CePd2Ga3 (P6/mmm) | ML-r2SCAN meta-GGA | maximum plasma energy ħω_p 5.00 eV
OsIn15Ag16Te24Si8 (#1) | ML-r2SCAN+rVV10 | Young's modulus of elasticity 41.5 GPa